Machine-learning estimates for materials that may not exist (not first-principles results)

According to ML-r2SCAN+rVV10, amorphous Al42Ge35Si23 oxide (remark: a learned potential made the glass) has a density of 3.2 g/cm³.